Wherever a method is named below, the value is a machine-learned estimate of what it would give, not a calculation or measurement. Some random noise has been added.

ML-predicted HSE06 binding energy (positive if they attract) (between neutral defects) for Zn at a substitutional site complexed with an interstitial Ni atom in silicon: 1.7 eV.
The value we adopt for the ML-predicted HSE06 stepwise interstitial binding energy of the N4V complex in Ge (germanium) after capturing interstitial Ta (remark: all defects neutral) is 3.94 eV.
Question: For one vanadium atom in an interstitial position trapped by a vacancy with two Sb on neighbouring lattice sites in diamond-cubic germanium (remark: all defects neutral), what is the incremental interstitial binding energy in ML-predicted HSE06? Answer: 2.0 eV.
Within ML-predicted HSE06, the incremental binding energy (separate cluster and interstitial minus the combined complex, all neutral) for an extra Ti atom between lattice sites added to a cluster of four P substituted next to a vacancy in diamond-cubic germanium comes to 2.70 eV.
According to ML-predicted HSE06, the E_b for neutral defects (positive means attraction) for Pd on Si's site next to vanadium on Si's site in zinc-blende SiGe (F-43m, an ordered alloy) equals about 1.3 eV.
Applied to lithium in an interstitial position paired with barium at the silicon position in zinc-blende Si0.5Ge0.5 (F-43m, #216, ordered alloy structure), ML-predicted HSE06 gives the E_bind for neutral pair from neutral constituents (energy cost of separating the pair) as 1.99 eV.
Method: ML-predicted HSE06; property: binding energy (positive if they attract) (between neutral defects); structure: a Na interstitial adjacent to a Mo interstitial in Si (silicon); value: about 0.9 eV.
The ML-predicted HSE06 data give the Eb for neutral defects (> 0 is attractive) for a defect pair of substitutional Pt and substitutional Hf in germanium (Ge) as about 1.4 eV.
System: a vacancy with three Ge on neighbouring lattice sites in diamond cubic Si (Fd-3m, No. 227) with an interstitial O atom attached; functional: ML-predicted HSE06; sequential binding energy (energy with which the preformed neutral cluster holds one further neutral interstitial): 2.0 eV.
Entry for the complex formed when a single Nb interstitial joins a vacant site bordered by four Se in substitutional positions in diamond cubic Si: ML-predicted HSE06 attachment energy (one extra neutral interstitial joining a neutral cluster, positive if bound) = about 0.6 eV.
[ML-predicted HSE06] The cluster binding energy (isolated neutral vacancy and dopants minus the neutral cluster) for a vacancy decorated with two Ga on adjacent substitutional sites in Si is about 2.7 eV.
We consider the defect in α-germanium made by adding an interstitial Hf atom to a vacancy whose nearest neighbours include four Mg, for which the ML-predicted HSE06 trapping energy (energy released when the neutral cluster binds one more neutral interstitial) is about 2.3 eV.
The table lists the ML-predicted HSE06 incremental interstitial binding energy for a single Zn interstitial added to a vacancy whose nearest neighbours include two Te in Si (remark: all defects neutral) as about 4.0 eV.
Our ML-predicted HSE06 estimate of the binding energy Eb for neutral pair from neutral constituents (> 0 is attractive) for N on Si's site next to Na on Si's site in diamond cubic Si (Fd-3m) is 2.8 eV.
Within ML-predicted HSE06, the incremental interstitial binding energy for a single Nb interstitial attached to the vacancy-centred Mg4V cluster in diamond-cubic Ge (Fd-3m) (remark: all defects neutral) comes to 2.5 eV.
As for the bismuth–gallium complex ($\mathrm{Bi_{Si}}$–$\mathrm{Ga_{Si}}$) in zinc-blende GeSi (compositionally ordered alloy), the E$_{bind}$ (neutral pair from neutral constituents, energy released on pairing) with ML-predicted HSE06 comes out at about 1.76 eV.
The table lists the ML-predicted HSE06 interstitial-to-cluster binding energy for the O_i defect attached to the Al4V cluster in diamond-cubic Ge (Fd-3m) (remark: all defects neutral) as about 4.8 eV.
Result for a defect pair of Na on a lattice site and a Zr interstitial defect (Na$_\text{Si}$–Zr$_\text{i}$) in diamond cubic silicon, ML-predicted HSE06 level, association energy for neutral pair from neutral constituents (positive means attraction): 2.78 eV.
